Approximate values: calculated results with some random noise added.

Note that the approximate r²SCAN metastable ε(−2/−1) − E<sub>v</sub> for the (Zr<sub>La</sub>–V<sub>O</sub>) defect complex in hexagonal lanthanum(III) oxide is 4.0 eV.
Approximate r²SCAN predicts the highest saddle-point energy for solute jumps for diffusion of nitrogen-site phosphorus via nitrogen vacancies in boron nitride (F-43m, no. 216, zinc-blende, singly positive) to be 5.04 eV.
In this work, the highest saddle-point energy for solute jumps for diffusion of indium-site boron via indium vacancies in indium monophosphide (F-43m, no. 216, zinc-blende, triply negative) at the approximate r²SCAN level is 2.94 eV.
For the (Si<sub>Ga</sub>–V<sub>Ga</sub>) defect complex in monoclinic gallia (remark: Si_Ga–v_Ga can rearrange into a lower defect; v_Ga can rearrange into a lower defect), we find the approximate HSE06 pairing energy (neutral pair from neutral constituents, energy cost of separating the pair) to be 2.5 eV.
For a system consisting of the (Nb<sub>Hf</sub>–O<sub>i</sub>) defect complex in m-hafnium dioxide (remark: Nb_Hf–O_i(+1) is lower with its parts further apart), the approximate r²SCAN ε(+1/+2) − E<sub>v</sub> is -0.02 eV.
In approximate HSE06, the segregation energy E<sub>seg</sub> from the In<sub>0.5</sub>Al<sub>0.5</sub>As interior associated with O_As or O_P at the In<sub>0.5</sub>Al<sub>0.5</sub>As/InP(001) interface (1.43×10¹⁴/cm²) is 0.50 eV.
Using approximate HSE06, we find that the metastable E<sub>c</sub> − ε(0/+1) for the (Si<sub>Al</sub>–Si<sub>Al</sub>) defect complex in 2H-aluminium nitride is about 1.0 eV.
For reference, the approximate r²SCAN upper bound on the 3D migration barrier for Cu migration by the interstitial mechanism in SnO2 (P42/mnm, rutile, charge +1) is 1.73 eV.
The short answer is that the approximate HSE06 E(impurity at interface) − E(impurity in bulk Si) for H as an interstitial at the interface of Ge on Si(110) (1.59×10¹⁴ per cm²) is about 0.0 eV.
The approximate r²SCAN+rVV10 with HSE06 band edges band offset CBM(top layer) − CBM(bottom layer) for BiOBr/MoTe<sub>2</sub> bilayer is -1.0 eV.
With the approximate HSE06 + spin-orbit coupling functional, the change in electron Schottky barrier height for boron incorporated on the silicon site surrounded by 2 Ti, 2 Ge and 2 Si (plane 1, site 2) in sample 4 of Si<sub>0.5</sub>Ge<sub>0.5</sub> contacted with amorphous Ti<sub>0.33</sub>(Si,Ge)0.67 works out to 0.18 eV.
